Surrogate-model predictions

We ran ML-r²SCAN+rVV10 on ThOS(001) on a SrHCl(001) substrate and found that its work of separation (WoS) is 0.94 J/m2.
When YPt2(100) on a BiGaO3(001) substrate is calculated with ML-r²SCAN+rVV10 (remark: this method failed a lab check: work of separation), the work of separation (WoS) is 2.01 J/m2.